Estimates for ideal, clean interfaces

[ML-predicted r2SCAN+rVV10] P21/m MoTe2(001) on P63/mmc Ho(10-11): work of separation = 1.9 J m⁻²
[ML-predicted r2SCAN+rVV10] I4/mmm Cs2HgO2 (110) on a Fd-3m Si (100) substrate: work of separation = 1.6 J m⁻²
[ML-predicted r2SCAN+rVV10] Fm-3m Au (111) on a P2_12_12_1 Ag2SiO3 (011) substrate (remark: this method failed a lab check: work of separation): work of separation = 1.4 J m⁻²
[ML-predicted r2SCAN+rVV10] Pm-3n Mo3Si (100) on a Fm-3m Ag (111) substrate: work of separation = 2.6 J m⁻²
[ML-predicted r2SCAN+rVV10] P6_3/mmc Ru2B3 (10-10) on a Pm-3m RuAl (110) substrate: work of separation = 5 J m⁻²
[ML-predicted r2SCAN+rVV10] P4/mmm Ba2Nb5O9 (001) on a Pnma Sb2Se3 (100) substrate (remark: this method failed a lab check: work of separation): work of separation = 0.8 J m⁻²
[ML-predicted r2SCAN+rVV10] P6_3/mmc Nb2AlC (0001) on an I-42d ZnCN2 (110) substrate (remark: this method failed a lab check: work of separation): work of separation = 1.9 J m⁻²
[ML-predicted r2SCAN+rVV10] P-6m2 MoP (10-11) on a P4mm BaTiO3 (110) substrate (remark: this method failed a lab check: work of separation): work of separation = 1.6 J m⁻²
[ML-predicted r2SCAN+rVV10] Im-3m W(110) on Im-3m Ta(111): work of separation = 5.3 J m⁻²
[ML-predicted r2SCAN+rVV10] Fd-3m ZnGa2O4 (110) on a C2/m BiSe2 (100) substrate: work of separation = 1 J m⁻²
[ML-predicted r2SCAN+rVV10] R-3m B (10-11) on a Pnma TlAgTe (001) substrate: work of separation = 1.7 J m⁻²
[ML-predicted r2SCAN+rVV10] Im-3m K (110) on an I4/mmm In (101) substrate: work of separation = 0.8 J m⁻²